Estimated by a model fitted to DFT

When a magnesium atom occupying a hafnium lattice site next to an oxygen-on-hafnium antisite defect (MgHf–OHf) in monoclinic HfO₂ is calculated with ML-hybrid DFT (HSE06) (remark: shallow levels aren't counted), the Ec − ε(+/0) is 4.54 eV.
We ran ML-predicted hybrid DFT (HSE06) on a hafnium-on-zirconium antisite defect next to a selenium atom occupying an oxygen lattice site (HfZr–SeO) in HfZrO₄ (space group #7) (ordered alloy) and found that its pairing energy (neutral pair from neutral constituents, isolated defects minus complex) is 0.17 eV.
We ran surrogate hybrid DFT (HSE06) on Ca on In's site next to Si on In's site in bixbyite In2O3 (space group Ia-3) and found that its pairing energy (Ca_In⁻ + Si_In⁺ ⇌ (Ca_In–Si_In)⁰, isolated defects minus complex) is 0.67 eV.
When Mg on C's site next to interstitial Cr in C (space group Fd-3m) is calculated with ML-hybrid DFT (HSE06) (remark: shallow levels aren't counted), the ε(+/0) − Ev is 2.02 eV.
We ran surrogate hybrid DFT (HSE06) on a gallium atom occupying a silicon lattice site next to an yttrium atom occupying a silicon lattice site (GaSi–YSi) in quartz (SiO₂) (space group #154) (remark: shallow levels aren't counted) and found that its ε(0/-) − Ev is 1.96 eV.
When a beryllium atom occupying a silicon lattice site next to a titanium atom occupying a silicon lattice site (BeSi–TiSi) in β-Si₃N₄ is calculated with estimated hybrid DFT (HSE06), the pairing energy (Be_Si⁻ + Ti_Si⁰ ⇌ (Be_Si–Ti_Si)⁻, isolated defects minus complex) is 0.19 eV.
We ran estimated hybrid DFT (HSE06) on a selenium atom occupying an oxygen lattice site next to a tantalum atom occupying a gallium lattice site (SeO–TaGa) in InGaZnO₄ (space group #10) (ordered alloy) and found that its pairing energy (Fermi level in the middle of the gap, isolated defects minus complex) is -0.1 eV.
We ran ML-estimated hybrid DFT (HSE06) on a substitutional tin atom next to interstitial carbon (Sn_Ge–Cᵢ) in alpha-Ge and found that its pairing energy (Fermi level in the middle of the gap, isolated defects minus complex) is 0.22 eV.
When V_Sn-mediated Be_Sn diffusion in rutile SnO₂ (6- charge state) is calculated with ML-predicted DFT (r2SCAN), the migration barrier is 1.89 eV.
When V_Ga-mediated Nb_Ga diffusion in zinc blende GaAs (2- charge state) is calculated with ML-estimated hybrid DFT (HSE06), the migration barrier is 2.12 eV.
We ran ML-hybrid DFT (HSE06) on a scandium atom occupying a gallium lattice site next to interstitial cobalt (Sc_Ga–Coᵢ) in wurtzite GaN (remark: shallow levels aren't counted) and found that its Ec − ε(3+/2+) is 3.1 eV.
We ran estimated hybrid DFT (HSE06) on Cl on Se's site next to Sn on Zn's site in zinc-blende ZnSe (space group F-43m) and found that its pairing energy (Cl_Se⁺ + Sn_Zn⁰ + e⁻ ⇌ (Cl_Se–Sn_Zn)⁰, isolated defects minus complex) is 0.66 eV.
When a substitutional silver atom next to a substitutional magnesium atom (AgSi–MgSi) in diamond cubic Si is calculated with ML-estimated hybrid DFT (HSE06) (remark: shallow levels aren't counted), the Ec − ε(0/-) is 0.57 eV.
We ran ML-predicted DFT (r2SCAN) on S migration by the interstitial mechanism in MgO (space group Fm-3m) (rock-salt, charge -2) and found that its migration barrier is 1.66 eV.
We ran ML-estimated hybrid DFT (HSE06) on a nitrogen atom occupying an oxygen lattice site next to a zirconium atom occupying a germanium lattice site (NO–ZrGe) in quartz-type GeO₂ and found that its pairing energy (Fermi level at the conduction band minimum, isolated defects minus complex) is -0.18 eV.
We ran ML-estimated hybrid DFT (HSE06) on a vanadium atom occupying a carbon lattice site next to interstitial iron in 4H-SiC (remark: shallow levels aren't counted) and found that its ε(2+/+) − Ev is 1.04 eV.
We ran ML-estimated hybrid DFT (HSE06) on a boron atom occupying an aluminum lattice site next to interstitial iron (B_Al–Feᵢ) in wurtzite AlN and found that its pairing energy (B_Al⁰ + Feᵢ⁺ ⇌ (B_Al–Feᵢ)⁺, isolated defects minus complex) is 0.82 eV.
When interstitial niobium (Nbᵢ) diffusion in monoclinic ZrO₂ (4+ charge state) is calculated with ML-estimated DFT (r2SCAN), the migration barrier is 2.31 eV.
We ran surrogate hybrid DFT (HSE06) on Ge on Cd's site next to I on Te's site in zinc-blende CdTe (space group F-43m) (remark: shallow levels aren't counted) and found that its Ec − ε(3+/+) is 1.25 eV.
We ran ML-predicted hybrid DFT (HSE06) on a rhenium atom occupying an aluminum lattice site next to interstitial fluorine (Re_Al–Fᵢ) in theta-Al₂O₃ (remark: shallow levels aren't counted) and found that its ε(2+/+) − Ev is 0.04 eV.
When V_Ga-mediated Ta_Ga diffusion in β-Ga₂O₃ (1- charge state) is calculated with surrogate hybrid DFT (HSE06), the migration barrier is 2.46 eV.
When a barium atom occupying a molybdenum lattice site next to a silicon atom occupying a molybdenum lattice site (BaMo–SiMo) in molybdenite (MoS₂) (space group #194) is calculated with ML-estimated hybrid DFT (HSE06) (remark: shallow levels aren't counted), the ε(0/-) − Ev is 0.43 eV.
We ran surrogate DFT (r2SCAN) on interstitial gold (Auᵢ) diffusion in zinc blende ZnTe (1+ charge state) and found that its migration barrier is 0.37 eV.
We ran ML-hybrid DFT (HSE06) on a carbon atom occupying a selenium lattice site next to a phosphorus atom occupying a selenium lattice site (CSe–PSe) in 2H-WSe₂ (space group #194) and found that its pairing energy (C_Se⁻ + P_Se⁻ ⇌ (C_Se–P_Se)²⁻, isolated defects minus complex) is -0.19 eV.
We ran estimated hybrid DFT (HSE06) on a nitrogen monovacancy next to interstitial cobalt (V_N–Coᵢ) in h-BN (space group #194) and found that its pairing energy (V_N⁺ + Coᵢ⁺ ⇌ (V_N–Coᵢ)²⁺, isolated defects minus complex) is 0.27 eV.
We ran ML-predicted hybrid DFT (HSE06) on a hafnium atom occupying a lanthanum lattice site next to a scandium atom occupying a lanthanum lattice site (HfLa–ScLa) in hexagonal La₂O₃ (space group #164) (remark: shallow levels aren't counted) and found that its Ec − ε(2+/+) is 4.84 eV.
We ran ML-estimated hybrid DFT (HSE06) on a silicon atom occupying an indium lattice site next to a titanium atom occupying an indium lattice site (SiIn–TiIn) in ZB InP and found that its pairing energy (Si_In⁺ + Ti_In⁺ ⇌ (Si_In–Ti_In)²⁺, isolated defects minus complex) is -0.29 eV.